Approximate values from a learned model for known or invented materials (not first-principles results).

ML-r²SCAN+U run on F12 Rb1 Tl3 Zr2 [P4/nbm] finished: electron effective mass = 1.03 electron masses
ML-r²SCAN+U run on Cd1 Co3 F24 Fe4 Fr4 [Imma] finished: electron effective mass = 11.9 electron masses
ML-r²SCAN run on NiSn6O8 [Fm-3m] finished: electron effective mass = 0.48 electron masses
ML-r²SCAN+U run on Bi1 In1 O5 P1 [P-1] finished: electron effective mass = 1.64 electron masses